ML estimates for possibly hypothetical materials.

We ran ML-BEEF-vdW, on RPBE's structures on the (0 1 0) surface plane of triclinic Hg<sub>2</sub>Mo<sub>4</sub>O<sub>13</sub> (space group P-1) and found that its BEEF-vdW hydrogen adsorption energy E<sub>ads</sub> is -0.11 eV.

When the (0 1 0) surface plane of monoclinic Sc<sub>2</sub>Mo<sub>3</sub>O<sub>12</sub> (space group C2/c) is calculated with an ML model of the study of adsorption in HSE06+D4 (starting from r2SCAN's structures), the HSE06+D4 adsorption energy of hydrogen is -0.33 eV.

When the (01-12) surface plane of rhombohedral Zr<sub>3</sub>MnB<sub>4</sub> (space group R-3m) is calculated with an ML model of the study of adsorption in HSE06+D4 (starting from r2SCAN+rVV10's structures), the E<sub>ads</sub> of CO (HSE06+D4) is -2.93 eV.

We ran an ML model of the study of adsorption in HSE06+D4 (starting from r2SCAN+rVV10's structures) on the (3 1 -2) surface plane of monoclinic Ag<sub>2</sub>ZnSiTe<sub>3</sub>Se (space group Cm) and found that its HSE06+D4 adsorption energy of sulfur is -0.18 eV.

We ran ML-RPBE on the (201) surface of V3Si2 (space group P4/mbm) and found that its N adsorption energy (RPBE) is -1.52 eV.

When the (100) surface of Ti3Mo2Sb3 (space group Amm2) is calculated with ML-DFT (r2SCAN), the r²SCAN adsorption energy of N is -1.98 eV.

We ran an ML model of the study of adsorption in HSE06 (starting from r2SCAN+rVV10's structures) on the (0001) surface plane of trigonal Ba<sub>11</sub>Sr<sub>2</sub>Zn<sub>2</sub>CuAu<sub>7</sub> (space group P-3m1) and found that its CO adsorption energy (HSE06) is -0.71 eV.

We ran ML-DFT (r2SCAN) on the (11-1) surface of Gd4Sc2O9 (space group P21/c) and found that its CO adsorption energy using the regularized-restored SCAN (r²SCAN) functional is -0.80 eV.

We ran ML-DFT (r2SCAN) on the (02-21) surface plane of rhombohedral Hf<sub>2</sub>VAl<sub>3</sub> (space group R-3m) and found that its OOH adsorption energy using the regularized-restored SCAN (r²SCAN) functional is 1.73 eV.

We ran ML-BEEF-vdW, on RPBE's structures on the (2 2 1) surface plane of cubic Te<sub>7</sub>Ge (space group Pm-3) and found that its OH adsorption energy (BEEF-vdW) is 0.51 eV.

When the (10-10) surface plane of trigonal Zr<sub>2</sub>PdZn<sub>6</sub> (space group P-3m1) is calculated with ML-DFT (r2SCAN), the r²SCAN adsorption energy of H is -0.78 eV.

When the (1 0 0) surface plane of tetragonal MgGa<sub>2</sub>GeP<sub>4</sub> (space group I-4) is calculated with an ML model of the study of adsorption in HSE06+D4 (starting from r2SCAN's structures), the HSE06+D4 adsorption energy of hydrogen is -0.31 eV.

When the (1 1 0) surface plane of cubic PdGa (space group Pm-3m) is calculated with an ML model of the study of adsorption in HSE06 (starting from r2SCAN's structures), the OH adsorption energy (HSE06) is 0.20 eV.

We ran ML-RPBE on the (1 1 1) surface plane of cubic Lu<sub>2</sub>Mo<sub>2</sub>O<sub>7</sub> (space group Fd-3m) and found that its H adsorption energy (RPBE) is -0.68 eV.

We ran an ML model of the study of adsorption in HSE06 (starting from r2SCAN+rVV10's structures) on the (3 1 0) surface plane of cubic CuCr<sub>2</sub>Se<sub>4</sub> (space group Fd-3m) and found that its CO adsorption energy (HSE06) is -0.79 eV.

We ran ML-BEEF-vdW, on RPBE's structures on the (10-12) surface plane of trigonal Ti<sub>6</sub>ON (space group P-31c) and found that its BEEF-vdW hydrogen adsorption energy E<sub>ads</sub> is -1.17 eV.

We ran ML-RPBE on the (1 1 -2) surface plane of monoclinic AuSc<sub>6</sub>Se<sub>5</sub> (space group C2/m) and found that its O adsorption energy (RPBE) is -1.48 eV.

We ran ML-RPBE on the (1 1 0) surface plane of tetragonal TaNb<sub>4</sub>Sb<sub>4</sub> (space group I4/m) and found that its RPBE E<sub>ad</sub>(OH) is -0.60 eV.

When the (0 2 1) surface plane of orthorhombic La<sub>2</sub>Pt<sub>4</sub>Ga<sub>3</sub> (space group Cmce) is calculated with ML-DFT (r2SCAN), the OOH adsorption energy using the regularized-restored SCAN (r²SCAN) functional is 2.07 eV.

When the (2 1 3) surface plane of tetragonal V<sub>5</sub>Ga<sub>2</sub>Sb (space group I4/mcm) is calculated with ML-RPBE, the RPBE E<sub>ad</sub>(OH) is -1.78 eV.

When the (10-11) surface of PdCu3Sn6Te6 (space group P63/mcm) is calculated with ML-BEEF-vdW, on RPBE's structures, the BEEF-vdW oxygen adsorption energy E<sub>ads</sub> is 0.70 eV.

When the (211) surface of Mn4CoSi (space group P4/mcc) is calculated with ML-DFT (r2SCAN), the r²SCAN adsorption energy of O is -1.61 eV.

When the (0 0 1) surface plane of orthorhombic ScTi<sub>3</sub>Mn<sub>6</sub>Nb<sub>8</sub>C<sub>6</sub> (space group Cmcm) is calculated with an ML model of the study of adsorption in HSE06+D4 (starting from r2SCAN's structures), the HSE06+D4 adsorption energy of hydrogen is -1.28 eV.

We ran ML-RPBE on the (010) surface of Ba7Y3O2 (space group Cmmm) and found that its H adsorption energy (RPBE) is -0.67 eV.